formula & symmetry & system & theory & remark & result \\
\hline
Ga2SiSe & I-42d & interstitial H & an ML model of the study of a defect (r2SCAN, against HSE06's band edges) & further charges may be stable & defect's formation energy in mid-gap, under the growth that favours it 1.65 eV \\
CaTe2O5 & P21/c & F on O's site, in the growth that favours it most & ML-r2SCAN with HSE06 band edges & further charges may be stable & formation energy with Fermi level in mid gap 0.72 eV \\
C₁₈H₁₈N₂ & P1̄ & N_H, under the most favorable growth conditions for the defect & ML-r2SCAN with HSE06 band edges & further charges may be stable & formation energy with Fermi level in mid gap 0.46 eV \\
RbLuMo₂O₈ & Pbcn & F_O, under the most favorable growth conditions for the defect & ML-r2SCAN with HSE06 band edges & further charges may be stable & formation energy with Fermi level in mid gap 0.18 eV \\
AgCdAlTe3 & I-42d & Si on Al's site & an ML model of the study of a defect (r2SCAN, against HSE06's band edges) & further charges may be stable & defect's formation energy in mid-gap, under the growth that favours it 0.77 eV \\
Sc₂SnO₅ & Cmcm & v_Sn, under the most favorable growth conditions for the defect & ML-r2SCAN with HSE06 band edges & further charges may be stable & formation energy with Fermi level in mid gap 5.24 eV \\
Ag2HgGeS4 & Pmn21 & S vacancy, in the growth that favours it most & ML-r2SCAN with HSE06 band edges & further charges may be stable & formation energy with Fermi level in mid gap 1.08 eV \\
SrSc2(SeO3)4 & P-1 & Zr on Sc's site, in the growth that favours it most & ML-r2SCAN with HSE06 band edges & further charges may be stable & formation energy with Fermi level in mid gap 0.89 eV \\
AuHg₂PrS₄ & P2₁ & v_S, under the most favorable growth conditions for the defect & ML-r2SCAN with HSE06 band edges & further charges may be stable & formation energy with Fermi level in mid gap 1.09 eV \\
CaSe & Fm3̄m & Seᵢ, under the most favorable growth conditions for the defect & ML-r2SCAN with HSE06 band edges & further charges may be stable & formation energy with Fermi level in mid gap 2.25 eV \\
PbLa₁₀S₁₆ & P4̄ & La_S, under the most favorable growth conditions for the defect & ML-r2SCAN+rVV10 with HSE06 band edges & further charges may be stable & formation energy with Fermi level in mid gap 3.28 eV \\
sulvanite-type Cu₃TaTe₄ & - & Mn_Ta, under the most favorable growth conditions for the defect & ML-r2SCAN+rVV10 with HSE06 band edges & further charges may be stable & formation energy with Fermi level in mid gap 0.38 eV \\
CaCu₂S₂ & P3̄m1 & Se_S, under the most favorable growth conditions for the defect & ML-r2SCAN with HSE06 band edges & further charges may be stable & formation energy with Fermi level in mid gap 0.33 eV \\
HgS & P3₂21 & Au_Hg & an ML model of the study of a defect (r2SCAN+rVV10, against HSE06's band edges) & further charges may be stable & defect's formation energy in mid-gap, under the growth that favours it 0.55 eV \\
monoclinic LaVO₄ & - & Cu_V, under the most favorable growth conditions for the defect & ML-r2SCAN with HSE06 band edges & further charges may be stable & formation energy with Fermi level in mid gap 2.46 eV \\
ScInSe2 & R3m & Sn on In's site, in the growth that favours it most & ML-r2SCAN+rVV10 with HSE06 band edges & further charges may be stable & formation energy with Fermi level in mid gap 0.66 eV \\
AgMg₂GaTe₄ & I4̄2m & Kᵢ & an ML model of the study of a defect (r2SCAN+rVV10, against HSE06's band edges, with one trapped carrier's self-interaction removed) & further charges may be stable & defect's formation energy in mid-gap, under the growth that favours it 1.92 eV \\
TlGaTe₂ & I4/mcm & Au_Ga, under the most favorable growth conditions for the defect & ML-r2SCAN+rVV10 with HSE06 band edges & further charges may be stable & formation energy with Fermi level in mid gap 0.76 eV \\
Rb₂Se₂ & P6̄2m & F_Se, under the most favorable growth conditions for the defect & ML-r2SCAN+rVV10 with HSE06 band edges & further charges may be stable & formation energy with Fermi level in mid gap 0.73 eV \\
Rb3BiO3 & I-43m & interstitial Rb, in the growth that favours it most & ML-r2SCAN with HSE06 band edges & further charges may be stable & formation energy with Fermi level in mid gap 0.98 eV \\
SrCuSF & P4/nmm & interstitial Ga, in the growth that favours it most & ML-r2SCAN with HSE06 band edges & further charges may be stable & formation energy with Fermi level in mid gap 4.41 eV \\
LuSc₃O₆ & R3̄m & Fe_Lu & an ML model of the study of a defect (r2SCAN, against HSE06's band edges, with one trapped carrier's self-interaction removed) & further charges may be stable & defect's formation energy in mid-gap, under the growth that favours it 0.74 eV \\
CdInPS & R3m & C_P, under the most favorable growth conditions for the defect & ML-r2SCAN+rVV10 with HSE06 band edges & further charges may be stable & formation energy with Fermi level in mid gap 2.66 eV \\
Cd₂Ge₂AsP₃ & C2 & P_As, under the most favorable growth conditions for the defect & ML-r2SCAN with HSE06 band edges & further charges may be stable & formation energy with Fermi level in mid gap -0.08 eV \\